Estimates, from a fitted model

Table. ML-estimated Debye temperature [K].
Mg2CrCl7 is 261
Ta2CS is 358
Rh15Cr2S15 is 344
Ce4B4Br5 is 225
Te2Pd0.83Au0.17 is 206
ErZnCu4 is 296
Ba2CaTi3Se9 is 218
ZnNi2Mo is 308